Surrogate-model predictions

surrogate r²SCAN+rVV10 predicts that hexagonal NiAs(10-11) on a monoclinic HfS3(001) substrate (remark: this method failed a lab check: work of separation) has an ideal work of separation of 0.87 J m⁻².
surrogate r²SCAN+rVV10 predicts that I4/m Hf5Te4(100) on P6/mmm LaCu2(10-10) has an ideal work of separation of 1.23 J m⁻².
surrogate r²SCAN+rVV10 predicts that Fd-3m HfW2(100) on P-31m SrSb2O6(10-12) (remark: this method failed a lab check: work of separation) has an ideal work of separation of 3.99 J m⁻².
surrogate r²SCAN+rVV10 predicts that tetragonal Ba2Nb5O9(001) on a tetragonal V5Si3(100) substrate has an ideal work of separation of 2.48 J m⁻².
surrogate r²SCAN+rVV10 predicts that cubic Mo3Ge(110) on a cubic TbAs(100) substrate has an ideal work of separation of 2.79 J m⁻².
surrogate r²SCAN+rVV10 gives cubic Cu3Au(111) on a cubic YMg(110) substrate an ideal work of separation of 2.78 J m⁻².
surrogate r²SCAN+rVV10 gives tetragonal OsAl2(101) on a cubic KCl(110) substrate an ideal work of separation of 0.57 J m⁻².
surrogate r²SCAN+rVV10 predicts that tetragonal Co2B(101) on a trigonal BaMg2Sb2(0001) substrate (remark: this method failed a lab check: work of separation) has an ideal work of separation of 1.69 J m⁻².
surrogate r²SCAN+rVV10 gives I4/mmm Y2BiO2(103) on P63/mmc AlTi4N3(0001) an ideal work of separation of 2.67 J m⁻².
surrogate r²SCAN+rVV10 predicts that Cr(110) on VB(111) (CrB structure) (remark: this method has passed no lab check, and failed one on pairs that react) has an ideal work of separation of 4.77 J m⁻².
surrogate r²SCAN+rVV10 gives cubic YH2(110) on a monoclinic Nb6C5(110) substrate an ideal work of separation of 2.42 J m⁻².
surrogate r²SCAN+rVV10 predicts that monoclinic ZrSe3(001) on an orthorhombic CaNb2O6(010) substrate has an ideal work of separation of 0.33 J m⁻².